Estimates, from a fitted model

For each compound: ML-estimated Debye temperature [K]; ML-estimated energy of formation [eV/at.]; ML-estimated polycrystalline Young's modulus [GPa]; ML-estimated melting temperature T_m [K]; ML-estimated highest zone-centre phonon frequency [cm⁻¹]
V2As2Pt2OF2 250, -1.4, 123, 1252, 601
Ta0.85Nb0.15Fe1.23Te3 180, -0.33, 53, 1246, 260
LiMgAgSnS4 270, -0.9, 43.7, 1150, 407
cubic Ti0.33Nb0.67C (Fm-3m, cubic) 830, -0.8, 503, 3415, 652
CoTeSe 300, -0.34, 121, 1194, 258
PtGa5 290, -0.34, 120, 727, 241
YbTi15Ni3Ge9B 460, -0.71, 207, 1813, 443
RbCr2P2 280, -0.52, 65, 1426, 410
Pr2B4Ru5 330, -0.46, 204, 1952, 649
TaCuO 330, -1.3, 216, 1796, 529
Be2SeO4 490, -2.1, 96, 1182, 1049
orthorhombic La5Sn0.5Pb3.5 (Pnma, orthorhombic) 160, -0.73, 60, 1519, 145
SbPd2 190, -0.50, 68, 1223, 195
TbPdPb 210, -0.8, 106, 1534, 170
Ta1.1Ru0.9 320, -0.33, 255, 2370, 224
BaIr2S2 200, -0.9, 73, 1815, 399
EuP12Rh4 460, -0.71, 210, 1539, 480
Zr0.08Pt0.92 250, -0.28, 206, 1959, 198
Ir0.58Ti0.27Fe0.09Se2 240, -0.59, 87, 1338, 296
NdAg4Sb2 180, -0.38, 59, 1230, 166
TmNd2 170, -0.06, 49.4, 1349, 129
CeS2Ga 270, -1.7, 79, 1555, 307
Mg2SnTe2S2 220, -0.9, 40.7, 1149, 366
tetragonal Hf0.1Zr0.9As1.58Se0.39 (P4/nmm, tetragonal) 340, -1.1, 155, 1738, 263
LiHfZrSiI 270, -0.9, 100, 1626, 451
SiO 520, -2.1, 84, 1144, 870
Gd3Ga5MoO14 420, -2.7, 149, 1788, 820
PtSb1.74Sn0.26 260, -0.50, 142, 1302, 202
Ar0.85Tc0.15 130, -0.35, 11.1, 243, 317
Pb1.6Bi0.4Pt 150, -0.27, 71, 921, 138
cubic CeAlPd2 (Fm-3m, cubic) 210, -0.8, 85, 1471, 243
MnSb4 230, -0.08, 81, 853, 197